Estimates, from a fitted model

For each compound: ML-estimated mean atomic volume [Å³]; ML-estimated highest zone-center phonon frequency [wavenumbers]; ML-estimated compression modulus [GPa]; ML-estimated Young's modulus E [gigapascals]; ML-estimated formation energy [eV/atom]
KNaLi4: 31.4 293 8.4 6.9 -0.01
IrO1.8F0.2: 10.91 759 259 204 -0.9
Rb0.15Cs0.85Li7Co2O6 (C2/m): 11.76 733 62 76 -1.8
Mg3Ni: 18.38 303 57 71 -0.10
MnHO3: 9.48 2100 64 103 -1.4
LiV3C2O12: 11.84 1529 48.8 69 -2.0
Cu3Mo2H12C4S2O10: 10.38 3042 33.4 39.3 -0.9
Sr2In5ClO9: 14.49 662 125 128 -2.2
Rb3SnTe3: 42.9 171 12.9 18.2 -1.0
BaCd3Se4O12: 15.66 798 45.3 53 -1.4
Cd2H9C6N12Br: 11.85 3606 20.1 24.5 -0.01
Pr2Ge2H5SO6: 12.52 2222 61 72 -1.8
Rb3Fe5O9: 15.59 749 69 77 -1.8
CoAlSiKO5: 13.15 1057 81 103 -2.7
LiMn2Si2: 13.62 462 88 146 -0.30
BaH2Re2O7: 12.51 1743 66 91 -1.8
AuSb2H15C5Cl4: 13.61 3144 9.8 10.9 -0.16
LiZnHSO5 (No. 14): 10.11 2399 57 78 -1.8
KGeAu3: 21.6 211 64 55 -0.27
EuBF6: 12.82 970 36.6 57 -3.6
Ce4Tl1.05In19.95Pt10: 21.6 194 101 111 -0.65
ZnCCl2O: 21.6 1411 13.0 17.6 -1.1
F4K2OSe: 17.31 726 19.7 26.2 -2.3
SrAlGaO4: 14.19 871 93 112 -3.0
NdPH5S2NO8: 10.87 2785 39.7 48.3 -1.7
NaRu4O8: 10.80 725 187 165 -1.2
YCuOS: 15.36 543 99 119 -2.3
Hg2H12N2Cl6OF6: 13.59 2693 16.6 16.3 -1.0
SmCoB4: 10.03 876 196 364 -0.60
Zn3Ti3O: 13.72 488 149 207 -1.0
Ni2Cr2C3: 9.17 889 224 262 -0.02
ordered K0.5Na0.5F2: 14.82 558 24.5 26.1 -2.0